Task: estimate the ML-DFT (r2SCAN) result for Ca$_{6}$Ag$_{3}$Ge$_{5}$ (#8).
Answer: resistivity ρ at 300 K 69 uOhm cm

Task: estimate the ML-r²SCAN+rVV10 with HSE06 band edges result for the point defect $\mathrm{Cl_{S}}$ in MgZnScAlS$_{5}$ (#6) (remark: further charges may be stable).
Answer: (+1/0) CTL above the VBM 2.4 eV

Q: What does ML-DFT (r2SCAN) give for the crystalline MoTaN$_{2}$/amorphous SiO$_{2}$ interface (remark: a learned potential made the glass; this method failed a lab check)?
A: The Φ$_{m}$,eff is 4.7 eV.

Q: What does ML-DFT (r2SCAN) give for AgHg$_{2}$F$_{5}$ (#195)?
A: The effective mass of electrons is 0.4 m_0.